Estimates for ideal, clean interfaces

Within surrogate r²SCAN+rVV10, a Ni$_3$Se$_2$(01$\bar{1}$2) (R32)/CoGa(110) (Pm$\bar{3}$m) junction is found to have an interfacial work of separation of 1.6 J m-2. a FePt(001) (P4/mmm)/ZnSnSb$_2$(100) (I$\bar{4}$2d) junction was studied in surrogate r²SCAN+rVV10 (remark: this method failed a lab check: work of separation), where its interfacial work of separation equals 2.7 J m-2. P42/mnm RuO2(110) on P42/mnm CoGa3(001) was studied in surrogate r²SCAN+rVV10, where its interfacial work of separation equals 2.3 J m-2. Within surrogate r²SCAN+rVV10, a BaCu$_2$O$_2$(100) (I4$_1$/amd)/MoSe$_2$(0001) (P6$_3$/mmc) junction is found to have an interfacial work of separation of 0.6 J m-2. Pm-3m TmTl(100) on Cmc21 BaZnF4(110) was studied in surrogate r²SCAN+rVV10 (remark: this method failed a lab check: work of separation), where its interfacial work of separation equals 2.6 J m-2. Within surrogate r²SCAN+rVV10, P63/mmc Ti2InN(0001) on P-31m Ta2N(0001) is found to have an interfacial work of separation of 6.4 J m-2. Within surrogate r²SCAN+rVV10, Pd-terminated PdCoO$_2$(0001) with a Ga(010) overlayer (remark: this method has passed no lab check, and failed one on pairs that react) is found to have an interfacial work of separation of 4.1 J m-2. Im-3m Fe(110) on P63mc CdSe(0001)A was studied in surrogate r²SCAN+rVV10 (remark: this method failed a lab check: work of separation), where its interfacial work of separation equals 1.6 J m-2.